Surrogate-model predictions (not calculations)

formula & symmetry & system & theory & energy cost of swapping two nearby atoms [eV] \\
\hline
Rb2Ti2O5 & P4/nmm & Ti and Rb on each other's sites, charge: 0 & ML-DFT (r2SCAN) & 4.5 \\
scandium cobalt phosphide (ScCo5P2) & No. 71 & Co_P–P_Co double antisite, charge: 0 & ML-DFT (r2SCAN) & 2.3 \\